Task: estimate the ML-r²SCAN+rVV10 result for orthorhombic K2RbAg2Br5 (Immm).
Answer: estimated bandgap energy 1.99 eV

Task: estimate the ML-r²SCAN+rVV10 result for tetragonal Ba2Ca2BiVO (I4mm) (remark: without LO-TO splitting).
Answer: highest Γ-point phonon frequency 336 1/cm